Approximate values from a learned model

| Formula | Case | Method | Impurity solution energy relative to its pure element [eV] |
|---|---|---|---|
| fcc Ga | Au as a dilute alloying solute | ML-r2SCAN | -0.05 |